Surrogate-model predictions for real and hypothetical materials (not first-principles results)

When NH4PSe2N2H4 [P21/c] is calculated with ML-r²SCAN+rVV10, the predicted band gap is 2.82 eV.
We ran ML-r²SCAN+U and HSE06 on MgNO(AlO3) [Pnma] and found that its ε_s is 7.3.
When the neutral V_O defect in KGdMo2O8 [Pbcn] (at the O-rich extreme) is calculated with ML-r2SCAN, the E_form is 4.86 eV.
When Na3Sr3InAs4 [P63mc] is calculated with ML-r²SCAN and r²SCAN+rVV10, the ε_s is 15.0.
We ran ML-r2SCAN on Ir and Ru on each other's sites in La4RuIr [Cmmm] (charge: 0) and found that its antisite pair formation energy (nearby sites) is -0.05 eV.
When Sb(0001) on TiO2(100) (rutile structure) is calculated with ML-r²SCAN+rVV10 with HSE06 band edges, the Φ_Bn is 0.34 eV.
We ran ML-r2SCAN on Sc2WO6 [P321] (at a temperature of 300 K) and found that its isotope-pure lattice thermal conductivity (LTC) is 4.3 W/(m K).
When the Li_Zn defect in Rb2ZnH4 [Pnma] is calculated with ML-DD-RSH-CAM (remark: further charges may be stable), the (0/-1) CTL above the VBM is 2.72 eV.